A machine-learned model estimated all of the following values to approximate the stated functional; they are not calculations or measurements. Some random noise has been added.

If you need the attachment energy (one extra neutral interstitial joining a neutral cluster, positive if bound) for the vacancy-dopant cluster As4V in diamond-cubic Ge (Fd-3m) with a single Hf interstitial attached, surrogate HSE06 gives about 1.8 eV.
Method: surrogate HSE06; property: interstitial trapping energy (energy before capture minus energy after, neutral charge states throughout); structure: an interstitial Mo atom held at a complex of one vacancy and two Be on adjoining lattice sites in Ge; value: 2.81 eV.
Density functional theory with surrogate HSE06 puts the E_bind (energy cost of separating the pair) for neutral defects for the Ti_Si–N_Si center in elemental silicon at about 2.08 eV.
We report the surrogate HSE06 binding energy (positive if they attract) (between neutral defects) for Mnᵢ-Mn_Si in diamond cubic silicon as about 2.6 eV.
Entry for an interstitial Cu atom trapped by the InV complex in Si-I: surrogate HSE06 trapping energy (energy released when the neutral cluster binds one more neutral interstitial) = 2.76 eV.
The predicted pair binding energy for neutral defects (isolated defects minus complex) for the niobium-molybdenum pair (NbSi–MoSi) in diamond cubic Si, using surrogate HSE06, is 2.6 eV.
This section concerns the dopant-decorated vacancy Sb3V in elemental silicon after capturing one Co atom in an interstitial position, whose incremental binding energy (separate cluster and interstitial minus the combined complex, all neutral) in surrogate HSE06 is 2.2 eV.
We consider a nearest-neighbor As_Si–Li_Si pair in zinc-blende SiGe (ordered alloy phase), for which the surrogate HSE06 pairing energy (neutral defects, positive if bound) is 1.2 eV.
For a single vanadium interstitial added to a vacant site bordered by four Mg in substitutional positions in diamond cubic Si, the surrogate HSE06 capture energy (drop in energy on adding one neutral interstitial to the neutral cluster) is about 2.44 eV.
Within the surrogate HSE06 approximation, the vacancy-dopant cluster binding energy (amount by which the neutral cluster lies below all its isolated neutral parts) for a vacancy with two N and one In on neighbouring lattice sites in Ge takes the value 3.88 eV.
For reference, the surrogate HSE06 E_bind (positive means attraction) for neutral defects for a pair made of the manganese interstitial and indium replacing germanium in zinc blende Si0.5Ge0.5 (F-43m, an ordered alloy) is 1.2 eV.
In the case of the Zr_Ge–Ca_Ge complex in diamond-cubic Ge (Fd-3m), the E_bind (positive = bound) for neutral pair from neutral constituents from surrogate HSE06 is 2.01 eV.
The surrogate HSE06 value of the E_bind (neutral pair from neutral constituents, isolated defects minus complex) for a defect pair of vanadium at the Ge position and Na at the Ge position in zinc-blende Si₀.₅Ge₀.₅ (F4̄3m, No. 216, alloy with ordered site occupancy) is 1.9 eV.
Going by surrogate HSE06, the capture energy (drop in energy on adding one neutral interstitial to the neutral cluster) for interstitial F attached to the dopant-decorated vacancy Si4V in Ge should be 1.8 eV.
Entry for diamond-cubic Ge (Fd-3m) containing F at an interstitial site attached to a vacancy with four Al on neighbouring lattice sites: surrogate HSE06 trapping energy (energy released when the neutral cluster binds one more neutral interstitial) = about 2.8 eV.
Next is the Cd-Hf pair (Cd_Ge–Hf_i) in zinc-blende SiGe (F-43m, an ordered alloy), where surrogate HSE06 puts the E_b (neutral defects, isolated defects minus complex) at about 2.5 eV.
The surrogate HSE06 result for the binding energy (positive if they attract) (between neutral defects) of a defect pair of Ge-site Pt and interstitial F (Pt_Ge–Fᵢ) in zinc blende Si₀.₅Ge₀.₅ (modeled as an ordered alloy) is 0.86 eV.
